| Formula | Symmetry | Theory | Highest polar longitudinal frequency [cm-1] |
|---|---|---|---|
| Ba3CaTe6H8C2O16 | No. 96 | ML-DFT (r2SCAN) | 3535 |
| Ac1 F1 O4 S1 | No. 15 | ML-DFT (r2SCAN) | 1242 |
| Ag1 Bi1 Cl1 H3 | No. 11 | ML-r2SCAN and r2SCAN+rVV10 | 2033 |
| Ba1 In2 O10 Si3 | No. 11 | ML-r2SCAN and HSE06 | 1140 |
| Ba2MnTiO6 | P63mc | ML-r2SCAN+U and HSE06 | 749 |
| F12 Pt2 Se1 Te1 | No. 63 | ML-r2SCAN and HSE06 | 700 |
| Cd4 Cs3 F28 Rb1 Zr4 | No. 2 | ML-r2SCAN+U and HSE06 | 603 |
| F6 Ir1 Li2 Na1 | No. 14 | ML-r2SCAN+U and HSE06 | 621 |
| N2 O2 Se1 Sm2 | No. 164 | ML-DFT (r2SCAN) | 929 |
| Ag1 La1 O1 S2 Sr1 | No. 63 | ML-r2SCAN and r2SCAN+rVV10 | 473 |
| Al1 Bi1 Ca2 Se5 | No. 146 | ML-r2SCAN+rVV10 and r2SCAN | 398 |
| In7 S5 Te17 Tl7 | No. 35 | ML-r2SCAN and r2SCAN+rVV10 | 314 |